Read every value below as a machine-learned estimate of what the stated method would give, not as a calculation or measurement. Some random noise has been added.

Method: surrogate r²SCAN+rVV10; property: film-substrate work of separation (including relaxation, with the impurity remaining on the surface where it is more stable); structure: Al(111) on HfSi₂(101) with chlorine at 0.95 monolayer coverage where the two meet (remark: this method has passed no lab check, and failed one on pairs that react); value: 1.3 J/m^2.
With exchange and correlation described by surrogate r²SCAN, the relaxed separation work for an overlayer of Pt(111) on rutile-type GeO₂(101) with a sheet density of 1.2e15 aluminum atoms per cm² at the buried interface (remark: not checked against measurements) is 3.26 J/m^2.
For an interface holding 7.3 carbon atoms per square nanometre between Ta(110) and tetragonal zirconia-type ZrO₂(101) (remark: not checked against measurements), the surrogate r²SCAN relaxed interfacial work of separation is about 0.2 J/m^2.
For a system consisting of the RuAl(110)/B-ended ZrB₂(0001) boundary decorated with 4.2e14 titanium atoms per square centimetre (remark: this method has passed no lab check, and failed one on pairs that react), the surrogate r²SCAN+rVV10 relaxed adhesion energy (work per area to split the interface, minimized over which surface keeps the impurity) is 3.4 J/m^2.
The surrogate r²SCAN+rVV10 prediction for the relaxed work of separation (cost per unit area of detaching the film, with the impurity on the more favourable face) of the Cr(110)/Sn-ended Zr₂SnC(0001) junction incorporating 6.1 chromium atoms per square nanometre (remark: this method has passed no lab check, and failed one on pairs that react) is 2.7 J/m^2.
Checked the surrogate r²SCAN bulk-to-interface transfer energy (dopant energy at the best interface site minus that in the semiconductor) for one selenium atom in place of a host Si atom at the plane of contact between LaRh₃ and Si(111) (remark: an idealized interface) and got -2.16 eV.
For reference, the surrogate r²SCAN interfacial dopant segregation energy for indium substituting for Si at the interface of Nb₃Sn (relaxed from COD 1523423) on Si(110) (remark: an idealized interface) is -1.2 eV.
